{"formula": "Hf5Ge3(10-10) [P6_3/mcm] contact to CuInS2(110) [I-42d]", "xc": "ML-r2SCAN+rVV10 with HSE06 band edges", "remark": "this method failed a lab check", "Schottky barrier height for electrons [eV]": 0.07}
{"formula": "SiSeS3", "sg": "I-42m", "xc": "ML-r2SCAN+rVV10", "predicted electronic band gap [eV]": 1.95}